Compound; Symmetry; Method; Result
tetragonal Ca2MgTi2O7; P-42_1m; ML-r2SCAN meta-GGA; size of hydrostatic d 0.20 pC/N
Tl2F2S; C2/m; ML-r2SCAN+rVV10; predicted least direct gap 1.80 eV
C19H13N; C2/c; ML-r2SCAN meta-GGA; strongest infrared line's intensity 805 km/mol
La5ZrAs6; C2/m; ML-r2SCAN meta-GGA; least unscreened plasma energy over polarisations 2.66 eV